Estimates, from a fitted model

Columns: ML-estimated band gap [electron-volts]; ML-estimated relative permittivity
Ga4AlCs7Se11: 2.76 7.6
Cs2Ge2Se5: 2.11 8.1
Sr0.2Ba2.8SnO: 0.45 30.2
Tl0.99Rb0.01Se: 0.76 29.4
Cd0.044Cu0.836Ag0.1InTe2: 0.98 12.6
LiGaCuTe2Se: 0.85 12.1
AgAlCaSe3: 2.51 11.9
CsFeS1.9Se0.1: 1.27 9.7
Cu0.021Pd0.009As1.94Te2.94: 0.68 177
In0.2Ga1.8CuS3.5: 2.24 9.5
Zn2AsN3: 2.85 10.1
AlIn4BiSe9: 1.50 21.8
GaSe2 (No. 164): 1.82 11.5
Ag1.63Rb0.36Te: 0.68 15.3
Sr0.1Co0.9H2SO5 (No. 15): 4.03 6.7
KTeO3 (No. 221): 2.03 20.0
barium yttrium oxide (BaY2O4): 5.22 18.0
Pb3Nb2MnO9: 2.36 81
Ga5.544Te0.05Cu0.881Se7.525: 1.89 10.4
SnTl4Se3: 0.35 63
InNa5Se4: 2.59 9.2
YTe2PO8: 4.37 14.5
EuLiO2: 3.52 15.2
MnTe1.9S0.1: 0.77 20.8